Machine-learning estimates, not calculations

surrogate r2SCAN+rVV10 run on orthorhombic ZrTe5(010) grown on rhombohedral RbLuSe2(0001) (remark: this method failed a lab check: work of separation) finished: work of separation = 0.44 J/m²
surrogate r2SCAN+rVV10 run on orthorhombic RuB2(110) grown on cubic GaAs(110) (remark: this method failed a lab check: work of separation) finished: work of separation = 1.96 J/m²
surrogate r2SCAN+rVV10 run on hexagonal Nb3Te4(10-10) grown on perovskite GdGaO3(001) (remark: this method failed a lab check: work of separation) finished: work of separation = 1.25 J/m²
surrogate r2SCAN+rVV10 run on monoclinic ZrSe3(101) grown on orthorhombic CaNb2O4(100) finished: work of separation = 1.43 J/m²
surrogate r2SCAN+rVV10 run on AgMg(110)/LaInO3(001) stack (remark: this method failed a lab check: a work of adhesion's change between two substrates) finished: work of separation = 1.76 J/m²
surrogate r2SCAN+rVV10 run on hexagonal Zr5Si3(10-10) grown on tetragonal SnO2(110) (remark: this method failed a lab check: work of separation) finished: work of separation = 3.31 J/m²
surrogate r2SCAN+rVV10 run on tetragonal NbAs(101) grown on orthorhombic RuAs2(010) (remark: this method failed a lab check: work of separation) finished: work of separation = 1.95 J/m²
surrogate r2SCAN+rVV10 run on P-3m1 CaCd2Sb2(0001) on P-3m1 CaZn2P2(0001) finished: work of separation = 0.76 J/m²
surrogate r2SCAN+rVV10 run on hexagonal Tc(10-10) grown on orthorhombic Ru5Si3(110) finished: work of separation = 4.76 J/m²
surrogate r2SCAN+rVV10 run on CsCl-type NdZn(110) grown on tetragonal MgF2(110) (remark: this method failed a lab check: work of separation) finished: work of separation = 0.83 J/m²
surrogate r2SCAN+rVV10 run on Pm-3m YZn(100) on I4/mcm Ta2Ni(211) finished: work of separation = 3.65 J/m²
surrogate r2SCAN+rVV10 run on tetragonal SrHCl(001) grown on orthorhombic SrHfO3(010) finished: work of separation = 0.74 J/m²